{"compound": "ScAuAs", "space_group": "F-43m", "system": "neutral Au vacancy, Au-rich", "method": "ML-r²SCAN", "defect formation enthalpy ΔH_f [eV]": -0.21}
{"compound": "C7H11Cl3O", "space_group": "P-1, #2", "system": "neutral H vacancy (V_H), H-rich", "method": "ML-r²SCAN", "defect formation enthalpy ΔH_f [eV]": 1.69}
{"compound": "BaSr(SO3)2", "space_group": "C2/c", "system": "neutral O vacancy, O-rich", "method": "ML-r²SCAN", "defect formation enthalpy ΔH_f [eV]": 3.42}
{"compound": "La-Pd-Rh compound La4Pd3Rh", "space_group": "Pmm2, #25", "system": "neutral La vacancy (V_La), La-rich", "method": "ML-r2SCAN+rVV10", "defect formation enthalpy ΔH_f [eV]": 2.95}
{"compound": "Ca12Hf9Ti7SnO46", "space_group": "P-1, #2", "system": "neutral O vacancy (V_O), O-rich", "method": "ML-r²SCAN", "defect formation enthalpy ΔH_f [eV]": 4.69}
{"compound": "Ti-Ag-Sn-Ru compound Ti8Ag7SnRu13", "space_group": "Pm, #6", "system": "neutral Ti vacancy (V_Ti), Ti-rich", "method": "ML-r²SCAN", "defect formation enthalpy ΔH_f [eV]": 3.12}
{"compound": "europium iridium phosphide EuIrP", "space_group": "P63/mmc, #194", "system": "neutral P vacancy (V_P), P-rich", "method": "ML-r²SCAN", "defect formation enthalpy ΔH_f [eV]": 3.44}
{"compound": "barium bismuth yttrium oxide Ba4BiYO8", "space_group": "Cmmm, #65", "system": "neutral Ba vacancy (V_Ba), Ba-rich", "method": "ML-r²SCAN", "defect formation enthalpy ΔH_f [eV]": 8.39}
{"compound": "ErMnSbO6", "space_group": "P312, #149", "system": "neutral O vacancy (V_O), O-rich", "method": "ML-r2SCAN+U", "defect formation enthalpy ΔH_f [eV]": 3.80}
{"compound": "CaLa7Sc8O24", "space_group": "Pm", "system": "neutral O vacancy, O-rich", "method": "ML-r²SCAN", "defect formation enthalpy ΔH_f [eV]": 0.19}
{"compound": "Rb3Ti2InCu6Se16", "space_group": "Fd-3m, #227", "system": "neutral Se vacancy (V_Se), Se-rich", "method": "ML-r²SCAN", "defect formation enthalpy ΔH_f [eV]": 0.41}
{"compound": "strontium zirconium nitride Sr4ZrN4", "space_group": "P-1, #2", "system": "neutral N vacancy (V_N), N-rich", "method": "ML-r²SCAN", "defect formation enthalpy ΔH_f [eV]": 2.59}
{"compound": "yttrium titanium germanide YTiGe", "space_group": "P4/nmm, #129", "system": "neutral Ti vacancy (V_Ti), Ti-rich", "method": "ML-r²SCAN", "defect formation enthalpy ΔH_f [eV]": 2.29}
{"compound": "iridium carbide Ir3C", "space_group": "I41md, #109", "system": "neutral Ir vacancy (V_Ir), Ir-rich", "method": "ML-r²SCAN", "defect formation enthalpy ΔH_f [eV]": 1.08}
{"compound": "BaMgO3", "space_group": "R-3m", "system": "neutral O vacancy, O-rich", "method": "ML-r2SCAN+U", "defect formation enthalpy ΔH_f [eV]": 0.53}
{"compound": "Sr8P5I", "space_group": "I-4", "system": "neutral Sr vacancy, Sr-rich", "method": "ML-r2SCAN+rVV10", "defect formation enthalpy ΔH_f [eV]": 3.94}
{"compound": "magnesium molybdate (MgMoO4)", "space_group": "P2/c, #13", "system": "neutral O vacancy (V_O), O-rich", "method": "ML-r²SCAN", "defect formation enthalpy ΔH_f [eV]": 4.44}
{"compound": "barium tantalum oxide BaTa4O8", "space_group": "P-6m2, #187", "system": "neutral O vacancy (V_O), O-rich", "method": "ML-r²SCAN", "defect formation enthalpy ΔH_f [eV]": 5.85}
{"compound": "YCrTeO6", "space_group": "P-31c, #163", "system": "neutral Cr vacancy (V_Cr), Cr-rich", "method": "ML-r2SCAN+U", "defect formation enthalpy ΔH_f [eV]": 9.15}
{"compound": "Sr2VN3", "space_group": "C2/c", "system": "neutral V vacancy, V-rich", "method": "ML-r²SCAN", "defect formation enthalpy ΔH_f [eV]": 7.91}
{"compound": "CaN2Br2", "space_group": "C2/m, #12", "system": "neutral Ca vacancy (V_Ca), Ca-rich", "method": "ML-r²SCAN", "defect formation enthalpy ΔH_f [eV]": 9.20}
{"compound": "zinc vanadium oxide Zn4V2O9", "space_group": "P21, #4", "system": "neutral O vacancy (Vac_O), O-rich", "method": "ML-r²SCAN", "defect formation enthalpy ΔH_f [eV]": 3.98}
{"compound": "Tl2TeSe2", "space_group": "I41md, #109", "system": "neutral Se vacancy (V_Se), Se-rich", "method": "ML-r²SCAN", "defect formation enthalpy ΔH_f [eV]": 0.98}
{"compound": "In-Ir-Au compound InIr2Au3", "space_group": "C2, #5", "system": "neutral In vacancy (V_In), In-rich", "method": "ML-r²SCAN", "defect formation enthalpy ΔH_f [eV]": 1.66}